formula	theory	remark	work of separation [J m⁻²]
bilayer Pd2FeCl10	ML-r²SCAN+rVV10	this method failed a lab check	0.24